Machine-learning estimates, not calculations

1. baddeleyite-type HfO2, Sc_Hf-Ta_Hf complex: surrogate HSE06 binding energy (positive if they attract) (Sc_Hf(-1) + Ta_Hf(0) → Sc_Hf–Ta_Hf(-1)) 0.06 eV